O₉Si₄Sr in Amm2; ML-DFT (r2SCAN); effective mass of holes: 3.7 m₀
GaIK₂O₆ in Fm3̄m; ML-DFT (r2SCAN); enthalpy of formation: -1.31 eV/atom
AgBaPS₄ in Im3̄; ML-hybrid DFT (HSE06); estimated VBM–CBM gap: 3.03 eV
amorphous Sc59Mg41 oxynitride with 13% N; ML-r2SCAN+rVV10 (remark: a learned potential made the glass); formation energy E_f: -3.14 eV/atom
O₁₂P₃TiVZn in Cc; ML-r2SCAN+U and HSE06; optical permittivity ε_opt: 3.28
Im-3m Fe(100) on P42/mnm CoF2(110); ML-r2SCAN+rVV10 with HSE06 band edges (remark: this method failed a lab check); Ec − EF at the interface: 2.51 eV
RhIrP (rhodium iridium phosphide) in Pnma; ML-DFT (r2SCAN); rigidity modulus: 75 GPa
MgAs2O6 in C2/m, (201) surface; ML-r2SCAN+U+rVV10; E_vac − E_VBM: 8.20 eV